Properties predicted by machine learning for real and hypothetical materials (not simulated directly):

Zn3Ag12Ga (C2); ML-r2SCAN; estimated electronic band gap 0.00 eV
monoclinic Mg₂FeCoO₆ (P2₁/c); ML-r2SCAN; estimated electronic band gap 0.18 eV